1. TiMnIr in P-6m2: ML-r²SCAN Drude plasma energy ħΩ_p 3.23 eV
2. GaN/In0.3125Al0.6875N (substrate: AlN(10−10)): ML-HSE06 + spin-orbit coupling (remark: this method failed a lab check) conduction band offset of In0.3125Al0.6875N with respect to GaN -0.31 eV
3. BeSi7B55As7 in P1: ML-r²SCAN+rVV10 m_h* 0.85 m0
4. PbH4C4O6 in C2221: ML-r²SCAN static dielectric constant 10.7
5. Ti6V4Si10Ni6Pt4C5 in I4/mmm: ML-GGA-PBEsol enthalpy of formation -0.75 eV per atom
6. Ca3Cu2Zn2As4 in P-3m1, Al on Zn's site: ML-r²SCAN with HSE06 band edges (remark: further charges may be stable) trap level E_t − E_v (+/0) 0.65 eV
7. 6H-SiC (000-1) with a ScB2 overlayer: ML-r²SCAN with HSE06 band edges (remark: this method failed a lab check) electron injection barrier 0.52 eV
8. amorphous B-Sr-O (cation ratio B:Sr = 62:38): ML-r²SCAN+rVV10 (remark: a learned potential made the glass) formation energy relative to the pure elements -2.89 eV per atom
9. amorphous Si-Ca-O (cation ratio Si:Ca = 74:26): ML-r²SCAN with HSE06's shift (remark: a learned potential made the glass; this method failed a lab check) predicted Tauc gap 6.71 eV
10. amorphous Hf90Pt10 oxide: ML-r²SCAN with HSE06's shift (remark: a learned potential made the glass; this method failed a lab check) predicted Tauc gap 4.59 eV
11. SrTiO3 in I4/mcm, O vacancy: ML-DD-RSH-CAM (remark: further charges may be stable) trap level E_t − E_v (+/0) 4.19 eV
12. Mg8Ni35P24Pd5 in P4/mmm: ML-r²SCAN Drude plasma energy ħΩ_p 2.99 eV
13. CaIn4Ga2 in P4/nbm: ML-r²SCAN enthalpy of formation -0.26 eV per atom
14. crystalline Ir3Zr on amorphous ZrO2: ML-r²SCAN (remark: a learned potential made the glass) unrelaxed work of separation 3.49 J m⁻²
15. ZrScTiP3S14 in Imm2: ML-r²SCAN+rVV10 CBM effective mass 4.1 m0
16. Fd-3m MgAl2O4(100) on Pm-3m SrTiO3(100): ML-r²SCAN+rVV10 with HSE06 band edges valence band offset of MgAl2O4 with respect to SrTiO3 -1.38 eV
17. Ge4SN3 in R32: ML-r²SCAN electronic dielectric permittivity ε_el (r2SCAN meta-GGA) 6.75
18. Pn-3m Ag2O(110) on Cmc21 Si2N2O(110), fit 4: ML-r²SCAN+rVV10 (remark: this method failed a lab check) work of separation per unit area 1.99 J m⁻²
19. GaB2IrSe2 in Pmm2: ML-r²SCAN Drude plasma energy ħΩ_p 2.08 eV
20. amorphous Si-Ge-Al-O (cation ratio Si:Ge:Al = 57:35:8): ML-r²SCAN+rVV10 (remark: a learned potential made the glass) formation energy relative to the pure elements -2.54 eV per atom
21. SnSi3 in R-3m, (01-12) surface: ML-r²SCAN γ_surf 1.04 J m⁻²
22. NaGaZnWO6 in P21: ML-r²SCAN B_0 159 GPa
23. amorphous HfO2 covered by crystalline Ir3Ni: ML-r²SCAN (remark: a learned potential made the glass; this method failed a lab check) effective workfunction Φ_eff 4.95 eV
24. GeSi4C5 in I-4, (102) surface, from the bulk band edges: ML-r²SCAN VBM depth below vacuum 6.11 eV
25. amorphous HfO2 covered by crystalline Ta3NbC4, interfacial oxygen 2 nm⁻²: ML-r²SCAN (remark: a learned potential made the glass) unrelaxed work of separation 3.71 J m⁻²
26. CaRhTiNbO6 in R3: ML-HSE (remark: without LO-TO splitting) highest-frequency Γ mode without LO–TO splitting 781 cm^-1
27. TiV4Co2Ru2C12 in C2: ML-r²SCAN resistivity ρ at 300 K 86 μΩ-cm
28. FeThSbO6 in P42nm, (1 1 0) surface plane: ML-r²SCAN+U VBM depth below vacuum 6.71 eV
29. cadmium metaarsenate (CdAs2O6) in Pbcn: ML-r²SCAN enthalpy of formation -1.37 eV per atom
30. Ho4Sb3 in I-43d, (1 1 0) surface plane: ML-r²SCAN H adsorption energy (r2SCAN) -1.23 eV
31. Si0.1875Ge0.8125/Si0.5625Ge0.4375 (substrate: GaAs(110)): ML-HSE06 + spin-orbit coupling (remark: this method failed a lab check) conduction band offset of Si0.5625Ge0.4375 with respect to Si0.1875Ge0.8125 -0.18 eV
32. NiTi2V2Sb3 in P-4m2: ML-r²SCAN predicted energy band gap 0.00 eV